Estimated by a model fitted to DFT

formula, space group, system, functional, remark, result
wurtzite AlN, P63mc, lithium at an aluminum site next to substitutional tungsten on the aluminum sublattice, estimated HSE06, shallow levels aren't counted, ε(-1/-2) above the valence band maximum 4.95 eV
WS2, -, "interstitial Li atom carrying total charge +1, bulk 2H", surrogate HSE06, -, migration barrier 0.54 eV
ZrO2, P21/c, "Cu(Zr) diffusing via V(Zr) [-6], monoclinic", ML-estimated HSE06, -, energy barrier for diffusion (excluding formation) 2.28 eV
HfO2, Pca21, one H atom in an interstitial position adjacent to a single Cr interstitial, surrogate HSE06, -, fixed-charge binding energy for Cr_i(-1) + H_i(-1) → Cr_i–H_i(-2) 0.3 eV
α-Al2O3, -, "C at an O site next to an extra, interstitial Cu atom", ML-estimated HSE06, shallow levels aren't counted, thermodynamic +6/+5 level above the valence band 0.63 eV
Sc2O3, Ia-3, "interstitially diffusing Fe carrying total charge 0, bixbyite", surrogate r2SCAN, -, long-range migration barrier 0.91 eV
4H-SiC, -, Cl interstitial paired with a vanadium dopant on a C site, surrogate DFT-HSE06, -, binding energy for vanadium_{C}^{×} + Cl_{i}^{•} -> (vanadium_{C}-Cl_{i})^{•} (energy cost of separating the pair) 1.06 eV
bixbyite In2O3, -, "Zn atom occupying an In site paired with an extra, interstitial Na atom", ML-estimated HSE06, -, binding energy of the complex formed via Zn_In(0) + Na_i(+1) → Zn_In–Na_i(+1) 0.39 eV
wurtzite GaN, -, substitutional P on the N sublattice paired with a C atom at an interstitial site, estimated HSE06, shallow levels aren't counted, thermodynamic charge transition level (+2/+1) from the valence band 1.61 eV
diamond, -, Pd on interstitial sites in charge state +1, ML-predicted HSE06, -, migration barrier 2.14 eV
zinc-blende CdTe, F-43m, Li_Cd-N_i pair, ML-estimated HSE06, -, binding energy in the neutral charge state 1.17 eV
CaF2, Fm-3m, nearest-neighbour configuration of substitutional P on the F site and C occupying one F site, estimated HSE06, -, "binding energy, neutral complex from neutral partners 4.43 eV"
MgO, Fm-3m, "interstitial tellurium diffusion, rock-salt, charge 0", ML-r2SCAN, -, energy barrier for diffusion (excluding formation) 0.98 eV
silicon, -, substitutional Cd on the Si sublattice diffusing with a Si vacancy in the 0 charge state, ML-predicted r2SCAN, -, kinetic barrier to long-range diffusion 1.92 eV
tetragonal SrTiO3, -, W on Ti's site next to interstitial Sr, surrogate HSE06, -, stabilization energy of the pair in W_Ti(+2) + Sr_i(+2) → W_Ti–Sr_i(+4) -0.15 eV
anatase TiO2, -, Al on Ti's site next to Si on O's site, surrogate HSE06, -, binding energy (positive if they attract) (Al_Ti(-1) + Si_O(-2) → Al_Ti–Si_O(-3)) -0.02 eV